Calculated results with some random noise added

| crystal | system | functional | remark | (+4/+2) charge transition level above the VBM [eV] |
|---|---|---|---|---|
| monoclinic HfO₂ | pair made of a Mg dopant on a Hf site and a S dopant on an O site (Mg(Hf)–S(O)) | approximate HSE06 | Mg_Hf–S_O(+4) may not be converged | 1.07 |